olivine-type TmNaGeO₄, (001) surface plane, from the bulk band edges by ML-r²SCAN (remark: 4f levels left out) => electron affinity 2.1 eV
Cu₂MgRb₆I₆F₆ in P2₁ by ML-HSE06 => predicted SOC-corrected minimum direct gap 2.0 eV